# Properties predicted by machine learning for possibly hypothetical materials (not calculations)

| crystal | functional | interfacial spacing d [Å] |
|---|---|---|
| interface between AgMg(110) and tungsten carbide-type TaN(10−10) | ML-r2SCAN+rVV10 | 2.09 |
| Ir(001) on Ga-ended Ti2GaC(0001) (211 MAX structure) | ML-r2SCAN+rVV10 | 1.90 |
| interface between Ru(0001) and Na2O(111) | ML-r2SCAN+rVV10 | 2.98 |
| interface between Tl(0001) and PtCoO2(11−20) | ML-r2SCAN+rVV10 | 2.03 |
| K(110) on B-ended VB2(0001) (aluminium diboride structure) | ML-r2SCAN+rVV10 | 2.48 |
| interface between AgMg(110) and Na2O(111) | ML-r2SCAN+rVV10 | 2.88 |
| interface between Nb(110) and TiO2-terminated BaTiO3(001) | ML-r2SCAN+rVV10 | 1.73 |
| interface between Ag(001) and AlN(11−20) | ML-r2SCAN+rVV10 | 2.21 |
| Sc(0001) on YVO4(110) (zircon structure) | ML-r2SCAN+rVV10 | 1.07 |
| interface between TiN(001) and baddeleyite-type HfO2(111) | ML-r2SCAN+rVV10 | 1.95 |
| interface between Al3Sc(111) and Ta-terminated Ta2N(10−11) | ML-r2SCAN+rVV10 | 1.61 |
| Ni(001) on NbB(010) (CrB structure) | ML-r2SCAN+rVV10 | 1.93 |
| Ga(010) on PbF2(111) (fluorite structure) | ML-r2SCAN+rVV10 | 1.94 |
| interface between Tl(0001) and YB-terminated YB2(11−21) | ML-r2SCAN+rVV10 | 1.95 |
| Ru(0001) on B-ended W2B(001) (CuAl2 structure) | ML-r2SCAN+rVV10 | 1.49 |
| interface between La(001) and HfC(001) | ML-r2SCAN+rVV10 | 2.57 |
| interface between AgMg(110) and MoO2(100) | ML-r2SCAN+rVV10 | 1.54 |
| interface between NiAl(110) and Pd2Si(11−21) | ML-r2SCAN+rVV10 | 1.87 |
| interface between Pt(111) and RuB2(210) | ML-r2SCAN+rVV10 | 1.31 |
| Ba(110) on Y-ended YB2(0001) (aluminium diboride structure) | ML-r2SCAN+rVV10 | 3.46 |
| interface between Na(110) and corundum-type Al2O3(01−12) | ML-r2SCAN+rVV10 | 1.85 |
| interface between Ru(0001) and BaSO4(001) | ML-r2SCAN+rVV10 | 2.30 |
| interface between TiN(001) and BaWO4(001) | ML-r2SCAN+rVV10 | 2.19 |
| AgMg(110) on ScPO4(100) (zircon structure) | ML-r2SCAN+rVV10 | 1.98 |